ML-DFT (r2SCAN) predicts that Ba3 Br1 O9 Pb2 Tl3 [C222_1, no. 20] (remark: without LO-TO splitting) has a highest zone-center phonon of 593 cm⁻¹.

ML-DD-RSH-CAM gives Si_Ga in ordered Ga0.8Al0.2Sb [R3m, no. 160] (remark: further charges may be stable) a transition level above valence band (+1/0) of 1.06 eV.

ML-DFT-PBEsol gives Mn2 Ti4 Y1 [I4/mmm, no. 139] a bulk modulus of 118 GPa.

ML-DFT (r2SCAN) gives the (100) surface of Sr2ScO3F [P4/nmm] (from the bulk band edges) an ionization energy of 4.29 eV.